# Neural-network predictions for materials that may not exist

[ML-DFT-PBEsol] NiZnAl4 (R-3m, no. 166), (11-23) surface: work function φ = 4.30 eV
[ML-DFT (r2SCAN)] Ba2AuInO6 (Fm-3m): low-frequency dielectric constant = 21.8
[ML-hybrid DFT (HSE06)] K3Na3Sc2In4O12 (P-3m1, no. 164): predicted band gap Eg = 3.91 eV
[ML-DFT-PBEsol] HfTa3C2 (P6_3/mmc, no. 194), (10-12) surface: work function φ = 3.97 eV
[ML-r2SCAN+rVV10] film of GeS(100) on tetragonal BaTiO3(110) (remark: this method failed a lab check): interface separation energy = 0.58 J/m^2
[ML-DFT (r2SCAN)] Ni3Al2B2 (Cmmm, no. 65), (131) surface: surface energy γ = 1.65 J/m^2
[ML-r2SCAN+rVV10] NbSe4I bilayer (remark: this method failed a lab check): separation work = 0.269 J/m^2
[ML-r2SCAN with HSE06 band edges] Cu6Zn3As4S12 (R3), interstitial H, in the growth that favours it most (remark: further charges may be stable): formation energy (EF = Eg/2) = 1.52 eV